Estimates, from a fitted model

For each compound: ML-estimated band gap E_g [eV]; ML-estimated total thermal conductivity [W/(m K)]; ML-estimated volume per atom [Å³/atom]
Ca2NaHO3 = 5.37 3.8 13.01
CsGeDy3O7 = 4.97 1.5 15.16
KNiAs = 0.35 10 23.8
Cu1.85Zn0.15O = 2.21 2.4 12.94
Ga0.15In0.85Sb = 0.24 5.4 33.3
Li4SrAs2 = 1.80 3.5 19.35
Mn2CsCl7 = 2.10 0.9 26.2
Pbam Ca4Ge2Se9 = 1.87 1.3 26.7
BN0.95S0.05 = 5.45 90 8.84
NdSO = 2.46 3.3 18.50
Yb3NaAs2S10 = 1.84 1.1 22.6
Al0.2In0.8Sb = 0.55 4.9 32.9
Pmna NiSnO2 = 1.53 5.6 13.98
Mg2AlN2Cl = 4.73 6.5 13.97
K0.3Rb0.7LaSe2O6 = 4.86 1.3 17.06
AgY0.4La0.6SiS4 = 3.01 0.70 21.9
I222 Ag2CaGeS4 = 1.87 0.65 21.6
Zn0.96Hg0.04Te = 2.00 5.0 28.2
Gd0.5La1.5O3 = 5.28 2.5 16.93
TbCsS3.84O0.16 = 2.51 0.9 27.2
Na0.06Cu0.94Pt2S4 = 0.52 4.9 17.73
YCsTe2 = 2.46 1.4 38.8
BaNa2CdGe3S9 = 2.93 0.79 24.7
Fe5Cr3O12 = 1.76 8 10.27